Na4YPu3Se8 in R-3m
functional: ML-DFT-r2SCAN
energy offset of the next same-spin conduction band: 0.0 eV

Zn4FeP4S3 in I-42m
functional: ML-r²SCAN+SOC
coefficient α of the SOC-induced valence-band spin splitting: 0.073 eV Å